Estimates, from a fitted model

# ML-estimated bulk modulus [gigapascals]; ML-estimated enthalpy of formation from the elements [eV/atom]
Mn6CdSiAs4P2, 68, -0.38
Ce-Nb compound CeNb5, 118, 0.01
Pd3Ca3As, 67, -0.86
calcium iron oxide Ca0.82Fe0.18O, 122, -2.94
AgGaTi2O6, 150, -2.53
thallium chromium arsenide TlCrAs3, 52, -0.10
manganese titanium carbide Mn0.03Ti0.97C0.98, 243, -0.95
Ti0.95Si0.05O2, 200, -3.26
yttrium indium silicide Y2InSi2, 81, -0.75
holmium tungsten oxide Ho2WO6, 162, -3.28
calcium samarium aluminum oxide CaSm2Al2O7, 173, -3.65
FeOBr, 32.6, -1.25
F2, 4.01, -0.22
cadmium iron oxide Cd0.84Fe0.16O, 145, -1.34
AlNdPO0.8F0.2, 96, -2.23